Machine-learning estimates, not calculations

{"compound": "zinc-blende ZnTe", "system": "interstitial F as a nearest neighbour of a vacancy left by a missing Zn atom", "method": "estimated HSE06", "binding energy with pair and constituents neutral [eV]": 0.8}